Neural-network predictions for real and hypothetical materials (not first-principles results):

ML-HSE06+D3 run on Mg4PoTe3 [Pmn21] finished: estimated band-gap energy = 2.9 eV
ML-HSE run on thallium indium fluoride TlInF6 [P-31c, trigonal] finished: estimated band-gap energy = 4.6 eV
ML-HSE run on V-Fe-Sn compound VFe4Sn2 [Pnnm, orthorhombic] finished: estimated band-gap energy = 0.0 eV
ML-HSE run on FrMgInF6 [Imma] finished: estimated band-gap energy = 6.8 eV
ML-HSE run on Cu3 Sb1 Te3 [R-3, rhombohedral] finished: estimated band-gap energy = 0.8 eV
ML-HSE run on potassium silver zinc telluride KAgZnTe2 [Pnma, orthorhombic] finished: estimated band-gap energy = 1.6 eV
ML-HSE run on Cd(H2PO4)2·2H2O [P21/c, monoclinic] finished: estimated band-gap energy = 6.5 eV
ML-HSE run on potassium gold bromide KAuBr4 [R-3, rhombohedral] finished: estimated band-gap energy = 2.2 eV